Estimated by a model fitted to DFT

Compound  Space group  Case  Theory  Remark  Result
4H-SiC  P63mc  B on C's site next to interstitial vanadium (V, which isn't a vacancy)  ML-estimated hybrid DFT (HSE06)  shallow levels aren't counted  transition level above valence band (0/-1) 3.07 eV
HfO2 (hafnium oxide)  Pca21, orthorhombic  pair made of hafnium-site lithium and hafnium-site titanium (Li(Hf)–Ti(Hf))  estimated hybrid DFT (HSE06)  shallow levels aren't counted  transition level above valence band (-1/-3) 1.7 eV